Estimates for ideal, clean interfaces

{"formula": "germanium(111) [Fd-3m] grown on gallium arsenide (110) [F-43m]", "xc": "ML-r2SCAN+rVV10", "work of separation [J/m²]": 1.28}
{"formula": "SrCaSi(001) [Pnma] grown on potassium bromate (11-20) [R3m]", "xc": "ML-r2SCAN+rVV10", "work of separation [J/m²]": 1.3}
{"formula": "hafnium digermanide (010) [Cmcm] grown on platinum monogermanide (001) [Pnma]", "xc": "ML-r2SCAN+rVV10", "work of separation [J/m²]": 2.45}
{"formula": "titanium trialuminide (001) [I4/mmm] grown on AlGa3N4(010) [Cm] [wurtzite (11-20)]", "xc": "ML-r2SCAN+rVV10", "remark": "this method failed a lab check: work of separation", "work of separation [J/m²]": 3.04}
{"formula": "Ta3Al2C(110) [P4_132] grown on osmium monosilicide (110) [P2_13]", "xc": "ML-r2SCAN+rVV10", "remark": "this method failed a lab check: work of separation", "work of separation [J/m²]": 4.72}
{"formula": "rhombohedral perovskite-type lanthanum aluminate (10−14) with a lithium(110) overlayer", "xc": "ML-r2SCAN+rVV10", "remark": "this method failed a lab check: a work of adhesion's change between two substrates", "work of separation [J/m²]": 1.34}
{"formula": "dimolybdenum boride (001) [I4/mcm] grown on LaCd(100) [Pm-3m]", "xc": "ML-r2SCAN+rVV10", "work of separation [J/m²]": 3.44}
{"formula": "TbHg(100) [Pm-3m] grown on YNi2(100) [Fd-3m]", "xc": "ML-r2SCAN+rVV10", "work of separation [J/m²]": 3.28}
{"formula": "Ta4AlC3(0001) [P6_3/mmc] grown on ZrW2(110) [Fd-3m]", "xc": "ML-r2SCAN+rVV10", "work of separation [J/m²]": 4.72}
{"formula": "iron(110) [Im-3m] grown on gallium phosphate (0001) [P3_121]", "xc": "ML-r2SCAN+rVV10", "remark": "this method failed a lab check: work of separation", "work of separation [J/m²]": 1.93}
{"formula": "cobalt disilicide (110) [Fm-3m] grown on LaRu2(111) [Fd-3m]", "xc": "ML-r2SCAN+rVV10", "work of separation [J/m²]": 2.92}
{"formula": "tungsten ditelluride (001) [Pmn2_1] grown on CuNbO3(110) [C2/m]", "xc": "ML-r2SCAN+rVV10", "remark": "this method failed a lab check: work of separation", "work of separation [J/m²]": 0.45}
{"formula": "SmRh(100) [Pm-3m] grown on scandium monoselenide (100) [Fm-3m]", "xc": "ML-r2SCAN+rVV10", "work of separation [J/m²]": 2.2}
{"formula": "Pm-3m NbIr3(100) on F-43m ZnS(110)", "xc": "ML-r2SCAN+rVV10", "remark": "this method failed a lab check: work of separation", "work of separation [J/m²]": 2.34}
{"formula": "P42/mnm IrO2(100) on Fm-3m Co2FeAl(110)", "xc": "ML-r2SCAN+rVV10", "work of separation [J/m²]": 3.42}
{"formula": "molybdenum phosphide (10-11) [P-6m2] grown on tantalum nitride (10-10) [P-6m2]", "xc": "ML-r2SCAN+rVV10", "work of separation [J/m²]": 2.5}
{"formula": "YNi2(110) [Fd-3m] grown on niobium-germanium(100) [Pm-3n]", "xc": "ML-r2SCAN+rVV10", "work of separation [J/m²]": 3.97}
{"formula": "P63/mmc Ti2AlC(0001) on P63/mmc NbSe2(0001)", "xc": "ML-r2SCAN+rVV10", "work of separation [J/m²]": 3.28}
{"formula": "Ta2Se(001) [P4/nmm] grown on Cu2HgSiSe4(110) [Pmn2_1]", "xc": "ML-r2SCAN+rVV10", "remark": "this method failed a lab check: work of separation", "work of separation [J/m²]": 0.35}
{"formula": "lithium phosphide (0001) [P6_3/mmc] grown on thallium indium ditelluride (100) [I4/mcm]", "xc": "ML-r2SCAN+rVV10", "work of separation [J/m²]": 0.33}
{"formula": "P-3c1 Mg4Ta2O9(0001) on F-43m BN(111)A", "xc": "ML-r2SCAN+rVV10", "work of separation [J/m²]": 2.61}
{"formula": "I-4 ZnAl2Se4(001) on Cmcm AgCuS(010)", "xc": "ML-r2SCAN+rVV10", "work of separation [J/m²]": 1.12}
{"formula": "Cmc21 Cs2Se3(010) on Pnma CaZrO3(010)", "xc": "ML-r2SCAN+rVV10", "work of separation [J/m²]": 0.56}
{"formula": "I4/mmm Th2N2Te(101) on P-3m1 La2O2Se(0001)", "xc": "ML-r2SCAN+rVV10", "work of separation [J/m²]": 0.92}
{"formula": "iron(111) [Im-3m] grown on PtSn2(111) [Fm-3m]", "xc": "ML-r2SCAN+rVV10", "work of separation [J/m²]": 2.41}
{"formula": "P-421m BaSe3(001) on Pna21 MgSiN2(010)", "xc": "ML-r2SCAN+rVV10", "work of separation [J/m²]": 0.77}
{"formula": "hafnium nitride (100) [Fm-3m] grown on Ru2Si(001) [Pnma]", "xc": "ML-r2SCAN+rVV10", "work of separation [J/m²]": 3.4}
{"formula": "lithium chloride (100) [Fm-3m] grown on barium sulfide (100) [Fm-3m]", "xc": "ML-r2SCAN+rVV10", "work of separation [J/m²]": 0.35}
{"formula": "indium arsenide (111)A [F-43m] grown on silica(101) [I-42d]", "xc": "ML-r2SCAN+rVV10", "work of separation [J/m²]": 1.45}
{"formula": "iron(100) [Im-3m] grown on nickel monoboride (010) [Cmcm]", "xc": "ML-r2SCAN+rVV10", "work of separation [J/m²]": 4.87}
{"formula": "Ru7B3(0001) [P6_3mc] grown on indium germanate (010) [C2/m]", "xc": "ML-r2SCAN+rVV10", "remark": "this method failed a lab check: work of separation", "work of separation [J/m²]": 2.52}
{"formula": "PrMg(111) [Pm-3m] grown on MgCu2(111) [Fd-3m]", "xc": "ML-r2SCAN+rVV10", "work of separation [J/m²]": 2.32}